Every entry in this file is a machine-learned estimate of what the listed functional would return, not a calculated or measured result. Some random noise has been added.

Surrogate r2SCAN+rVV10 predicts the relaxed work of separation (impurity left on the energetically preferred surface) for NiAl (110) on LaScO3 (100) with 7.7 atoms/nm² of sulfur trapped beneath the film (remark: this method failed a lab check: a work of adhesion's change between two substrates) to be 0.9 J m⁻².
For the film-substrate work of separation (including relaxation, with the impurity remaining on the surface where it is more stable) of Ir (111) deposited over 1.2e15 carbon atoms per square centimetre on Ta2O5 (110) (remark: this method failed a lab check: a work of adhesion's change between two substrates), surrogate r2SCAN+rVV10 yields 0.9 J m⁻².
Using surrogate r2SCAN meta-GGA, we find that the interface segregation energy for the Zr_i defect located at the Ge (110)/W boundary (remark: an idealized interface) is -3.1 eV.
Q: What is the surrogate HSE06 hybrid DFT pairing energy for neutral pair from neutral constituents (energy cost of separating the pair) for N replacing Ge neighboring Al replacing Si (NGe–AlSi) in zinc-blende SiGe (F$\bar{4}$3m, an ordered alloy)? A: about 2.1 eV.
For Ir (111) on MgWO4 (010) with carbon at 0.15 monolayer coverage between them (remark: this method failed a lab check: a work of adhesion's change between two substrates), surrogate r2SCAN+rVV10 gives the relaxed separation energy per unit area as about 0.54 J m⁻².
The surrogate r2SCAN+rVV10 prediction for the relaxed film-substrate work of separation of a film of NiAl (110) on TiO2-terminated SrTiO3 (001) with 5.5 atoms of carbon per square nanometre at the interface (remark: this method failed a lab check: a work of adhesion's change between two substrates) is 1.39 J m⁻².
For Sc3Si5 on SiGe (001) with one beryllium atom in place of a host Si atom at the interface (remark: an idealized interface), surrogate r2SCAN meta-GGA gives the bulk-to-interface segregation energy as -1.66 eV.
If you need the interfacial segregation energy for an interface between Ni2Ga3 and Si (001) containing the fluorine interstitial (remark: an idealized interface), surrogate r2SCAN meta-GGA gives -1.5 eV.
Next is an interstitial tantalum atom at the plane of contact between La3Se4 (relaxed from COD 1537932) and Ge (001) (remark: an idealized interface), where surrogate r2SCAN meta-GGA puts the segregation energy (minimum dopant energy over interface sites minus its energy within the semiconductor) at -1.70 eV.
In this work, the energy of segregation (dopant at the optimal interface site minus dopant in the semiconductor) for an interface between Hf5Ge3 and SiGe (001) containing the arsenic-on-Si substitution (remark: an idealized interface) at the surrogate r2SCAN meta-GGA level is -1.18 eV.
This section concerns a F–Ti defect pair (F_{O}–Ti_{i}) in HfSiO4 (#141), whose binding energy (neutral pair from neutral constituents, > 0 is attractive) in surrogate HSE06 hybrid DFT is -0.65 eV.
What does surrogate HSE06 hybrid DFT give for the association energy for neutral defects (isolated defects minus complex) of the antimony-chromium pair (Sb<sub>As</sub>–Cr<sub>i</sub>) in CuAu-type GaInAs<sub>2</sub> (an ordered alloy)? 0.7 eV.
What does surrogate r2SCAN meta-GGA give for the film-substrate work of separation (including relaxation, with the impurity remaining on the surface where it is more stable) of Bi (0001) on NiSi2 (110) with fluorine at 1.29 monolayer coverage where the two meet (remark: not checked against measurements)? about 0.17 J m⁻².
Surrogate r2SCAN meta-GGA work of separation (relaxed separated slabs minus the joined interface, per unit area, with the impurity on its preferred side) for the Pt3Sn (111)/S-terminated Ti2SC (0001) interface after the addition of a sheet density of 1.4e15 manganese atoms per cm² (remark: not checked against measurements): 2.6 J m⁻².
